Properties predicted by machine learning for possibly hypothetical materials

[ML-r2SCAN+U] TaTl2MnO8 (C2/m) (remark: without LO-TO splitting): top zone-centre optical mode = 783 1/cm
[ML-r2SCAN+rVV10 with HSE06 band edges] K2SiF6(111)/cubic HfO2(111) heterointerface: valence band discontinuity ΔEv (positive if higher in K2SiF6) = -2.29 eV
[ML-r2SCAN] Al3Cu2Th (P6/mmm): free-carrier plasma frequency = 4.44 eV
[ML-r2SCAN] Zr12Co5Si2BC10 (I4/mcm), (100) surface: E_vac − EF = 3.78 eV
[ML-r2SCAN+rVV10] Ir(100)/monolayer GaS contact: ideal work of separation (unrelaxed) = 1.44 J/m²
[ML-HSE06] GeAs2O5 (P2_1), point defect O_i (remark: further charges may be stable): donor level (1+/0) above Ev = 0.84 eV
[ML-r2SCAN] melt-quenched amorphous Zr–Al–Y–O (25.5 at.% Zr, 7 at.% Al, 2.4 at.% Y and 65.1 at.% O) (remark: a learned potential made the glass): εs = 20.7
[ML-r2SCAN+U and HSE06] CrAlSc2S6 (R3): optical permittivity ε_opt = 7.44
[ML-r2SCAN with HSE06 band edges] InAlP2(001) with a Ti5Sn3 overlayer (remark: this method failed a lab check): Schottky barrier Φn = 1.04 eV
[ML-r2SCAN] AlGaN2(0001) with an YSi overlayer: interfacial energy = 0.62 J/m²
[ML-r2SCAN, with HSE06's ε∞] Ga6V3Al4YO24 (P-1): low-frequency dielectric constant = 14.0
[ML-HSE06] Ga2Ca3N4 (C2/c): optical permittivity ε_opt = 5.38
[ML-r2SCAN] Ga2AsP(110) with a TaS2 overlayer: interfacial energy = 0.54 J/m²
[ML-r2SCAN+rVV10 with HSE06 band edges] Ti3AlN(110)/Sc2Se3(001) Schottky contact (remark: this method failed a lab check): Schottky barrier Φn = 0.20 eV
[ML-r2SCAN] Al9Fe3Gd (C2/m): shear modulus of elasticity = 83 GPa
[ML-r2SCAN] ZnSeO4 (P21/c), (11-1) surface: ΔE_ads(OOH) at the r²SCAN level = 4.75 eV
[ML-r2SCAN] a-HfO2 with a Cu3Y metal gate (remark: a learned potential made the glass; this method failed a lab check): gate electrode EWF = 3.46 eV
[ML-r2SCAN] Zn2Si (P4/nmm): E_form = 0.17 eV atom⁻¹
[ML-r2SCAN] amorphous SiO2/HfO2 with an oxide layer of 75% Gd and 25% Bi (remark: a learned potential made the glass; this method failed a lab check; the HfO2 is largely crystalline): Vth shift = -0.570 V
[ML-GW (G₀W₀@r2SCAN)] SrScO5As (C2/c): estimated band gap = 5.81 eV
[ML-r2SCAN with HSE06 band edges] AlN(000-1) with a LaZn overlayer (remark: this method failed a lab check): Schottky barrier Φn = 2.73 eV
[ML-r2SCAN] YAsS(100) slab (P2_13): ionisation energy = 4.87 eV
[ML-r2SCAN+rVV10] CsSbH2I8 (P-1): electron band mass = 0.97 m₀
[ML-r2SCAN+U] V4CaO10 (Pmm2): valence-band hole effective mass = 8.2 m₀
[ML-r2SCAN+rVV10] melt-quenched amorphous SnGeTe (atomic ratio Sn:Ge:Te = 18:22:60) (remark: a learned potential made the glass): formation energy per atom (E_form) = -0.02 eV atom⁻¹
[ML-r2SCAN+U] ZnS8O10 (Cc): estimated band gap = 2.99 eV
[ML-r2SCAN with hybrid band edges] a-B2Cd2O5/GaN (remark: a learned potential made the glass; this method failed a lab check): conduction-edge offset (B2Cd2O5 relative to GaN) = 0.21 eV
[ML-r2SCAN] melt-quenched amorphous GeSiSe (atomic ratio Ge:Si:Se = 4:44:52) (remark: a learned potential made the glass): εs = 7.6
[ML-r2SCAN] BiScO3 (R-3c), temp. 300 K: κ_lat without phonon-isotope scattering = 3.5 W/mK
[ML-r2SCAN] amorphous Co57Fe20Si23 (remark: a learned potential made the glass; the modulus is about 15% above a fully relaxed glass's): elastic modulus = 174 GPa
[ML-r2SCAN] Pt7Ba3B2(01-15) slab (R-3m): E_vac − EF = 2.81 eV
[ML-r2SCAN+rVV10] SnHgCuAgTe4 (I-4) (remark: without LO-TO splitting): top zone-centre optical mode = 185 1/cm